# A fitted model's guesses

We ran ML-r2SCAN on K2As2O5F2 (space group C2/c) and found that its high-frequency dielectric constant is 2.28.

When Cs2Mg4Ga6Te11S (space group Pc) is calculated with ML-r2SCAN, the high-frequency dielectric constant ε_∞ (r2SCAN) is 6.18.

We ran ML-HSE06 on Pd2HfF8 (space group C2/m) and found that its high-frequency dielectric constant is 2.71.

We ran ML-r2SCAN on Mg2ZrO4 (magnesium zirconium oxide) (space group Cm) and found that its high-frequency dielectric constant ε_∞ (r2SCAN) is 3.50.

When cesium metaborate (space group R-3c) is calculated with ML-r2SCAN, the high-frequency dielectric constant is 2.49.

We ran ML-HSE06 on RbAlTe2 (rubidium aluminum telluride) (space group I4/mcm) and found that its high-frequency dielectric constant is 5.32.

When SrLuMn4O10 (strontium lutetium manganese oxide) (space group Ima2) is calculated with ML-HSE06, the high-frequency dielectric constant is 6.21.

We ran ML-r2SCANh on SrBiCoTiO6 (space group P4mm) and found that its high-frequency dielectric constant is 5.79.